Approximate values: calculated results with some random noise added.

The approximate r2SCAN+rVV10 with HSE06 band edges value of the valence band step from CdPSe₃ to GeSe for a vertical CdPSe₃/GeSe heterostructure of monolayers (remark: this method failed a lab check: barrier for holes) is 1.59 eV.
The approximate r2SCAN+rVV10 with HSE06 band edges result for the valence band step from InOCl to LaOCl of a vertical InOCl/LaOCl heterostructure of monolayers (remark: this method failed a lab check: barrier for holes) is 0.63 eV.
At the approximate r2SCAN+rVV10 with HSE06 band edges level, the valence band step from SnS₂ to MoO₃ for a vertical SnS₂/MoO₃ heterostructure of monolayers (remark: this method failed a lab check: barrier for holes) is -2.43 eV.
For a system consisting of a vertical HfSeS/HfS₂ heterostructure of monolayers (remark: this method failed a lab check: barrier for holes), the approximate r2SCAN+rVV10 with HSE06 band edges valence band step from HfSeS to HfS₂ is about -0.59 eV.
The approximate r2SCAN+rVV10 with HSE06 band edges functional places the valence band step from ZrS₂ to PtSe₂ for ZrS2 on PtSe2 (remark: this method failed a lab check: barrier for holes) at about 0.9 eV.
With exchange and correlation described by approximate r2SCAN+rVV10 with HSE06 band edges, the valence band step from HfSeS to Mo₀.₇₅W₀.₂₅S₂ for a vertical HfSeS/Mo₀.₇₅W₀.₂₅S₂ heterostructure of monolayers (remark: this method failed a lab check: barrier for holes) is about 0.3 eV.
For the valence band step from HfSe₂ to ZrS₂ of HfSe2 on ZrS2 (remark: this method failed a lab check: barrier for holes), approximate r2SCAN+rVV10 with HSE06 band edges yields about -1.24 eV.
For a vertical ZrNCl/PtSe₂ heterostructure of monolayers (remark: this method failed a lab check: barrier for holes), the valence band step from ZrNCl to PtSe₂ expected from approximate r2SCAN+rVV10 with HSE06 band edges is about 1.1 eV.
Next is a vertical HfNBr/In2Se3-tet heterostructure of monolayers (remark: this method failed a lab check: barrier for holes), where approximate r2SCAN+rVV10 with HSE06 band edges puts the valence band step from HfNBr to In₂Se₃-tet at 2.27 eV.
Density functional theory with approximate r2SCAN+rVV10 with HSE06 band edges puts the valence band step from LaOCl to ZrSe₃ for a vertical LaOCl/ZrSe₃ heterostructure of monolayers (remark: this method failed a lab check: barrier for holes) at 2.1 eV.
For reference, the approximate r2SCAN+rVV10 with HSE06 band edges valence band step from PtSeTe to WS₂ for a vertical PtSeTe/WS₂ heterostructure of monolayers (remark: this method failed a lab check: barrier for holes) is -1.04 eV.
Here the valence band step from MoSSe to PtSeS for a vertical MoSSe/PtSeS heterostructure of monolayers (remark: this method failed a lab check: barrier for holes) is given by approximate r2SCAN+rVV10 with HSE06 band edges as -1.47 eV.
